Surrogate-model predictions

[surrogate r2SCAN] In2O3, interstitial C atom with charge +4, bixbyite: migration barrier = 1.69 eV
[surrogate HSE06] α-Al2O3, 1NN complex of P substituting for Al with substitutional P on the Al site (remark: shallow levels aren't counted): CBM-referenced depth of ε(0/-2) = 2.24 eV
[surrogate HSE06] monoclinic HfO2, P-on-Hf substitution and interstitial F side by side: binding energy of the pair in charge state 0 = 0.91 eV
[surrogate HSE06] β-Si3N4 [P63/m], one Li atom in an interstitial position with one Zn atom in place of a host Si atom as its nearest neighbour (remark: shallow levels aren't counted): transition level for 0/-1 relative to the VBM = 0.76 eV
[surrogate HSE06] tetragonal SrTiO3, single K atom replacing Ti directly beside an empty O lattice site: binding energy (positive if they attract) (between neutral defects) = 5.25 eV
[ML-estimated r2SCAN] SiC, Zr on the C site paired with a C vacancy carrying total charge 0, 4H: diffusion barrier = 5.14 eV
[surrogate HSE06] fluorite CeO2, substitutional barium on the cerium sublattice next to strontium replacing a cerium atom: binding energy (positive if they attract) (Ba_Ce(-2) + Sr_Ce(-2) → Ba_Ce–Sr_Ce(-4)) = -0.25 eV
[estimated r2SCAN] β-Ga2O3, Mn(Ga) diffusing via V(Ga) [-4]: migration barrier = 1.95 eV
[ML-predicted HSE06] rutile GeO2 [P42/mnm], one H atom in an interstitial position in the first coordination shell of a single Ca atom replacing Ge (remark: shallow levels aren't counted): +1/0 thermodynamic level (from VBM) = 0.64 eV
[estimated hybrid DFT (HSE06)] monoclinic zirconia [P21/c], lithium substitutional on zirconium neighboring a vanadium interstitial: complex binding energy for Li_Zr^{0} + vanadium_i^{+3} -> (Li_Zr-vanadium_i)^{+3} (energy released on pairing) = 1.32 eV
[ML-estimated r2SCAN] InP, +2 state of interstitial Ar, zinc-blende: migration enthalpy = 1.34 eV
[ML-estimated r2SCAN] La2O3, substitutional Lu on the La sublattice diffusing with a La vacancy [-3], hexagonal: activation energy for migration = 1.85 eV
[ML-predicted HSE06] HfZrO4 [Pc], scandium replacing a hafnium atom paired with a potassium atom at an interstitial site, an ordered alloy: binding energy for E_F pinned at the host's own trapped hole's level = 0.12 eV
[ML-HSE06] hafnon, HfSiO4, Ta at a site normally held by Hf directly beside Al occupying one Si site (remark: shallow levels aren't counted): transition level below conduction band (-2/-4) = 0.31 eV
[surrogate r2SCAN] Si, La_i(+1), diamond-cubic: rate-limiting migration barrier = 1.42 eV
[surrogate HSE06] wurtzite ZnO [P63mc], complex of F replacing an O atom and Si at a Zn site: complex binding energy with E_F at the conduction band's bottom = -1.35 eV